A fitted model's guesses for materials that may not exist (not calculations):

* CaPd2ZnAl2 in P-3m1: ML-DFT (r2SCAN) C11 167 GPa
* CuMg4Pd2 in No. 166: ML-DFT (r2SCAN) C11 116 GPa
* Al10Co3Ru6Ta3 in No. 164: ML-DFT (r2SCAN) C11 368 GPa
* AcCrO6Sb in No. 9: ML-r2SCAN+U C11 245 GPa
* BiO6Sr4 in No. 167: ML-DFT (r2SCAN) C11 130 GPa
* B2FeN7Sr6 in No. 18: ML-r2SCAN and PBEsol+U C11 118 GPa
* B4BrH5OSe2 in No. 2: ML-r2SCAN+rVV10 C11 31 GPa
* VGaGe4 in P21/m: ML-DFT (r2SCAN) C11 163 GPa
* C2InS4 in No. 8: ML-DFT (r2SCAN) C11 56 GPa
* Mo3Sn in No. 223: ML-DFT (r2SCAN) C11 427 GPa
* BaIrO6Pd in No. 149: ML-DFT (r2SCAN) C11 181 GPa
* BaCaZr2O6 in Cmcm: ML-DFT (r2SCAN) C11 302 GPa
* Co4In13La3 in No. 223: ML-DFT (r2SCAN) C11 130 GPa
* La4AlBiSe2 in P2/m: ML-r2SCAN+rVV10 C11 94 GPa
* F12Rh2Sn in No. 2: ML-r2SCAN+rVV10 C11 62 GPa
* Co3O16Sb2Ti3 in No. 1: ML-r2SCAN+U C11 285 GPa
* CoGeO12W3 in No. 161: ML-r2SCAN+U C11 116 GPa
* Co6La5Zn in No. 71: ML-DFT (r2SCAN) C11 92 GPa
* Al2GaLaNi in No. 44: ML-DFT (r2SCAN) C11 162 GPa
* AgAs4BaCo4In in No. 123: ML-DFT (r2SCAN) C11 159 GPa
* BS5Sr2Ti in No. 36: ML-DFT (r2SCAN) C11 118 GPa
* Rh4Ru5Y in No. 123: ML-DFT (r2SCAN) C11 431 GPa
* IrRu5V6 in No. 10: ML-DFT (r2SCAN) C11 408 GPa
* Cr3Ga2Mn in No. 99: ML-DFT (r2SCAN) C11 156 GPa
* In2PrRh2 in No. 139: ML-DFT (r2SCAN) C11 134 GPa
* MnSe8Zr4 in No. 156: ML-DFT (r2SCAN) C11 104 GPa
* CoNi4Sr2V5Zn in No. 100: ML-DFT (r2SCAN) C11 165 GPa
* AgGdGe in No. 189: ML-DFT (r2SCAN) C11 148 GPa
* CeNiSi2 in No. 63: ML-DFT (r2SCAN) C11 203 GPa
* ErGa12 in No. 139: ML-DFT (r2SCAN) C11 93 GPa
* Ca11Ru4O24 in I41/a: ML-DFT (r2SCAN) C11 188 GPa
* Cr8Fe15PdRh6 in No. 99: ML-DFT (r2SCAN) C11 245 GPa